- Ga2Ru3Al (space group R-3m): ML-r2SCAN meta-GGA real part ε_1 of the complex permittivity for 633 nm light -5.2
- As3GaLa2Pd4 (space group P-4m2, no. 115): ML-r2SCAN meta-GGA R at λ = 633 nm 45.3 %
- Co2IPr2 (space group P6_3/mmc, no. 194): ML-r²SCAN+rVV10 V/N 25.0 Å³ per atom
- Cu5La2Zn5 (space group Pm, no. 6): ML-r2SCAN meta-GGA ε_2^inter(1.5 eV) 22.1
- Nb13Zn3 (space group Amm2, no. 38): ML-r2SCAN meta-GGA maximum ρλ over the transport axes 13.0 ×10⁻¹⁶ Ω m²
- PbS3Ti (space group C2/m, no. 12): ML-r²SCAN+rVV10 m_h* along c 0.63 mₑ
- BaRhOF4 (space group Pbcm): ML-r2SCAN meta-GGA hyperbolic bandwidth 0.289 eV
- AlV2GaCu2O10 (space group P1): ML-r²SCAN + SOC r2SCAN+SOC band gap 1.42 eV
- BaCa2P2 (space group P-3m1, no. 164): ML-r²SCAN+rVV10 hole effective mass in the ab plane 3.04 mₑ
- Hf2Zr6Si3Ni8Ge9 (space group C2/m): ML-r2SCAN meta-GGA ε_2^inter(0.5 eV) 49
- AlGa2Ti2 (space group Cmc2_1, no. 36): ML-r2SCAN meta-GGA CIE 1976 lightness 75.7
- Co2Rh3Tl4 (space group C2/m, no. 12): ML-r2SCAN meta-GGA elastic constant C13 68 GPa